Formula, Space group, Case, Functional, Remark, Result
(001)-oriented B15 Ir11 La1 Mo6 Si1 surface, #115, -, ML-RPBE, -, adsorption energy of OH by RPBE -0.8 eV
PtSn/InAlAs2(001) interface, -, -, ML-DFT-r2SCAN, -, interface energy 0.8 J/m²
In0.625Ga0.375As0.4375P0.5625/MgSSe (81.25% Se) interface grown on InP(001), -, -, ML-HSE06 + SOC, this method failed a lab check, hole barrier from the first layer into the second 1.7 eV
Ca1 Hf2 Pd9, #123, -, ML-DFT-r2SCAN, -, plasma frequency 3.7 eV
amorphous Co83Li13Si4, -, -, ML-DFT-r2SCAN, a learned potential made the glass, formation energy 0.1 eV/atom
(001)-oriented Cu1 Po1 Sr3 Ti3 Zn6 surface, #225, -, ML-DFT-r2SCAN, -, surface energy 0.5 J/m²
amorphous As oxynitride with 35% N, -, -, ML-DFT-r2SCAN, a learned potential made the glass, formation energy -1.2 eV/atom
InAlP (81.25% In)/AlAsP (50% P) interface grown on GaAs(001), -, -, ML-HSE06 + SOC, this method failed a lab check, electron barrier from the first layer into the second -0.2 eV
K2 S3 Zr1, #11, -, ML-r²SCAN+rVV10, -, hole mass 1.1 m_e
Cd2 O1 Te1, #122, Co interstitial (Co_i), "an ML model of the study of a defect (r²SCAN, against HSE06's band edges)", further charges may be stable, "defect's formation energy in mid-gap, under the growth that favours it 0.4 eV"
Ag1 Al3 Cu3 Sn2, #189, -, ML-DFT-r2SCAN, -, plasma frequency 6.0 eV
amorphous TeSe (atomic ratio Te:Se = 8:92), -, -, ML-r²SCAN+rVV10, a learned potential made the glass, Young's modulus 12 GPa